Estimates, from a fitted model

For each compound: ML-estimated dielectric constant; ML-estimated formation enthalpy [eV/atom]
La6As4O15 = 16.8 -3.0
BaCo0.96Ni0.04O2.5 (space group Ima2) = 15.4 -2.1
Mg0.04Eu0.96S = 13.1 -2.4
Ba2BeGe2O7 = 8.8 -2.7
RbAlSe2 = 7.4 -1.4
LaNiB5O10 = 8.6 -2.7
BaCsBO3 = 9.8 -2.8
AgTa0.6Nb0.4O3 = 407 -2.2
SrSnWO6 = 16.4 -2.4
O6S2Ti = 17.7 -1.9
PbSiTeO6 = 19.9 -1.9
La0.13Dy1.87Zr2O7 = 33.0 -3.8
RbPt2F9 = 4.47 -1.8
nickel stannate = 10.7 -1.7
Ca0.08Sr0.92CoO2.5 = 13.6 -2.1
Al0.59Fe0.41S2H = 8.2 -0.73
Ca(CdN)2 = 22.2 -0.33
Sr2LaPO6 = 15.0 -3.4
TaPtGaO6 = 17.5 -2.0
Sr4PdO6 = 13.0 -2.5
Na0.15Sn0.85O2 = 13.0 -1.9
Ba6La2Lu3O31Ta7 = 29.4 -3.4
Fe0.9215Bi0.0285O = 23.1 -1.4
Y2NH3 = 20.2 -1.1
Mn2Nb2O14PSc3 = 18.7 -3.1
Rb2Sr(CrO4)2 = 9.0 -2.3
Al0.89Ga0.11N = 9.3 -1.5
HoGeBiO5 = 23.2 -2.4
Na2TiCdO4 = 13.1 -2.3
GdNbTi0.8Ru0.2O6 (space group #62) = 37.3 -3.2
VI3S = 7.3 -0.49
Rb3PdI7 = 7.3 -1.0